Properties predicted by machine learning for possibly hypothetical materials:

silicon-antimony-selenium glass (10 at.% Si, 46 at.% Sb and 44 at.% Se) was studied in an ML model of a learned potential, where its mass density (ρ) equals 4.93 g cm⁻³. Within an ML model of a learned potential, amorphous Sr44Ti42Si14 oxide is found to have a mass density (ρ) of 4.09 g cm⁻³. amorphous Ga60Se40 oxide was studied in an ML model of a learned potential, where its mass density (ρ) equals 3.85 g cm⁻³. Within an ML model of a learned potential, amorphous Ge11Si8As21Se60 is found to have a mass density (ρ) of 3.86 g cm⁻³.